Crystal	Symmetry	System	Theory	Remark	Result
Ba10Ca7CuO18	P21/m, No. 11	-	ML-r2SCAN and HSE06	-	highest polar LO phonon frequency 554 cm-1
PdF4 (palladium tetrafluoride)	P21/c, No. 14	-	ML-HSE06	-	estimated smallest valence-to-conduction band separation at the same k-point 2.99 eV
melt-quenched amorphous Si34.5Mg4.3O37.4N23.9	-	-	ML-r2SCAN with HSE06's shift	a learned potential made the glass; this method failed a lab check	refractive index at a wavelength of 633 nm 1.716
LaAuPb	Pnma, No. 62	-	ML-r2SCAN	-	lowest of the three principal unscreened plasma energies 1.44 eV
CsRb3Li2P2O8	Cm, No. 8	at a temperature of 300 K	ML-r2SCAN	-	heat-capacity-weighted mean anharmonic linewidth relative to frequency (%) 5.65
Fr2AgBi	Cmcm	-	ML-r2SCAN+rVV10	-	vibrational Helmholtz free energy at 1000 K -648 meV per atom
BaLu2O4	Pnma	-	ML-r2SCAN	-	lateral contraction ratio ν 0.274
LaY2V4Ni2O15	I-4m2, No. 119	-	ML-r2SCAN	-	spontaneous magnetization 0.062 T
EuPd2Al	Pnma, No. 62	-	ML-r2SCAN	-	unsigned degree of spin polarisation at EF 17.8 %
KNa2BN2	I4/mmm	-	ML-r2SCAN+SOC	-	SOC-corrected r2SCAN band gap 2.46 eV
CrPt6Au	P4/mmm	-	ML-r2SCAN	-	Debye-averaged speed of sound 2.11 km/s
Ti5In2Bi	I4/mmm	-	ML-r2SCAN	-	ρλ product along the best axis 18.4 ×10⁻¹⁶ Ω m²
Tl2LiUCl6	R3, No. 146	-	ML-r2SCAN+U shifted to the HSE06 gap	-	ordinary index no at 589 nm (E ⊥ c) 1.92
Tm3V4Zn4	Immm, No. 71	-	ML-r2SCAN	-	ρλ product along the best axis 18.7 ×10⁻¹⁶ Ω m²
NdPdGe2	Cmcm, No. 63	-	ML-r2SCAN	-	volume-specific absorption cross-section σ_abs/V of a small sphere in H₂O (400–700 nm) 17.0 μm²/μm³
Ti19Se20	P1, No. 1	-	ML-r2SCAN	-	interband ε2 at 1 eV 31.7